# Approximate values from a learned model (not first-principles results)

## stannite copper cadmium germanium sulfide(110), from the bulk band edges
ML-DFT-r2SCAN results
ionization potential (IP): 5.49 eV

## TiTaSi(021) [Fmmm]
ML-RPBE results
energy of hydrogen adsorption with the revised Perdew–Burke–Ernzerhof (RPBE) functional: -0.89 eV

## Ti₃Au/GaN(0001) interface
ML-DFT-r2SCAN results
specific interfacial energy: -0.65 J/m^2

## CsAlSe2 [C2/c]
ML-r²SCAN+rVV10 results
incompressibility: 18.9 GPa

## Cu host with Cd solute at T = 850 K
ML-DFT-r2SCAN results
grain-boundary segregation free energy ΔG_seg: -0.49 eV

## Y₁₀Zn₃NiSe₉ [I4₁/amd]
ML-r²SCAN+rVV10 results
Drude plasma energy ħΩ_p: 2.14 eV

## NiSb₆Cu [C2/m]
ML-DFT-r2SCAN results
Drude plasma energy ħΩ_p: 4.03 eV

## Ca₃Sc₃SbSi₂O₁₄ [P321]
ML-DFT-r2SCAN results
orientation-averaged linear expansion coefficient α(300 K): 7.9 ppm/K

## single-layer WSe₂ contacted by Ti₂CCl₂
ML-r²SCAN+rVV10 results
unrelaxed separation energy per unit area: 0.29 J/m^2

## Rb₂SiTeSe₂ [Cm]
ML-r²SCAN+rVV10 results
hole eff. mass: 1.61 m₀

## Fm-3m ZrN(100) on F-43m GaSb(100)
ML-r²SCAN+rVV10 with HSE06 band edges results
remark: this method failed a lab check
n-SBH: 0.59 eV

## V₂Ge₃Te₁₀Au₂ [P-42m]
ML-DFT-r2SCAN results
intrinsic resistivity at 300 K: 147 micro-ohm cm